Crystal  Space group  Theory  Hole effective mass [m0]
Fe4LiNa3O12  C2/m  ML-DFT-r2SCAN  6.0
TcFeO3  P-1  ML-r2SCAN+U  8.7
CaCdAs2O7  P21/c  ML-DFT-r2SCAN  6.5
C26H30Fe2N16O6  P-1  ML-r2SCAN+rVV10  17.1
Tb9As2PO21  Cmcm  ML-DFT-r2SCAN  4.2
H27C27S7O11F  Pmma  ML-r2SCAN+rVV10  5.5
NaGdP2S6  P-1  ML-DFT-r2SCAN  2.16
Sn2ZrSrBa2O9  P3  ML-DFT-r2SCAN  2.74
FrAgHgSe2  I-4m2  ML-r2SCAN+rVV10  0.71
Al2Sr3N4  C2/m  ML-DFT-r2SCAN  1.20
LiBa5InN3F5  Pnma  ML-DFT-r2SCAN  2.65
Sr2CoF7  Pnma  ML-r2SCAN+U  33
Gd2V3ZnO9  P3m1  ML-r2SCAN+rVV10  5.8
Ni2V3MnO10  P1  ML-r2SCAN+U  11.5
K3CsO2  P-4m2  ML-r2SCAN+rVV10  4.5
MnAs2S4  Pm  ML-DFT-r2SCAN  1.60